Learned estimates of DFT results:

NbCr2/β-Ga2O3(001) Schottky contact
functional: ML-r2SCAN with HSE06 band edges
remark: this method failed a lab check
n-type Schottky barrier height: 0.15 eV

LiIr2O6 [P-3], (0001) surface
functional: an ML model of the study of adsorption in HSE06 (starting from r2SCAN's structures)
F adsorption energy (HSE06): 1.70 eV

monoclinic Cl5KLiPu [#15]
functional: ML-r2SCAN+U+rVV10
CBM effective mass: 24.1 m_0

amorphous In10Sb8Se68S14
functional: ML-r2SCAN+D3
remark: a learned potential made the glass
per-atom formation energy: -0.11 eV/atom

film of Ti3Mn on a-Al2O3
functional: ML-DFT (r2SCAN)
remark: a learned potential made the glass; this method failed a lab check
EWF: 3.67 eV

NiAl(110) bonded to BeAl2O4(101)
functional: ML-r2SCAN+rVV10
remark: this method failed a lab check
ideal work of separation: 1.29 J/m²

cubic Be2CuPt [#225], (111) surface plane
functional: ML-DFT (r2SCAN)
surface energy σ: 1.79 J/m²

trigonal AgKO4Y2 [#164]
functional: ML-DFT (r2SCAN)
static k value: 11.1

AgCoSe4 [P21/c]
functional: ML-DFT (r2SCAN)
shear modulus of elasticity: 34.1 GPa

monoclinic Ba3Nb4O21Ti4 [#5]
functional: ML-DFT (r2SCAN)
CBM effective mass: 1.47 m_0

NiGe(001) [Pnma]/CuGaO2(01-12) [R-3m] stack
functional: ML-r2SCAN+rVV10 with HSE06 band edges
remark: this method failed a lab check
n-type Schottky barrier height: 0.84 eV

AlZrOxNy glass (Al:Zr = 53:47, O:N = 80:20)
functional: ML-r2SCAN+rVV10
remark: a learned potential made the glass
energy of formation ΔE_f: -3.00 eV/atom

film of crystalline Pd3TiC4 on a-ZrO2, interfacial oxygen 4.5 nm⁻²
functional: ML-DFT (r2SCAN)
remark: a learned potential made the glass
unrelaxed W_sep: 3.40 J/m²

monoclinic AlAu6Ge5 [#10]
functional: ML-DFT (r2SCAN)
estimated band gap: 0.00 eV

YSiOxNy glass (Y:Si = 51:49, O:N = 37:63)
functional: ML-r2SCAN+rVV10
remark: a learned potential made the glass
density ρ: 4.25 g/cm^3

monoclinic Ho3IO13Rh3V3 [#14]
functional: ML-hybrid DFT (HSE06)
ε_∞: 6.16

tetragonal LiO4PrTi [#129]
functional: ML-DFT (r2SCAN)
ε_∞: 4.41

orthorhombic AlGaS2Se [#36]
functional: ML-r2SCAN+rVV10
CBM effective mass: 0.43 m_0

rhombohedral AsNa3S3 [#161]
functional: ML-DFT (r2SCAN)
ε_∞: 4.32

Ge0.38As0.18Se0.44 glass
functional: ML-r2SCAN+rVV10
remark: a learned potential made the glass
density ρ: 4.66 g/cm^3

Tl2ThTe3 [Fddd], (001) surface, from the bulk band edges
functional: ML-hybrid DFT (HSE06)
ionization potential: 4.61 eV

CsGdSiS4 [P212121]
functional: ML-r2SCAN+rVV10
remark: without LO-TO splitting
highest Γ-point phonon frequency: 570 cm⁻¹

monoclinic MgO3Ta [#14]
functional: ML-DFT (r2SCAN)
ε_∞: 6.31

tetragonal O5PbSe2 [#111]
functional: ML-DFT (r2SCAN)
CBM effective mass: 1.03 m_0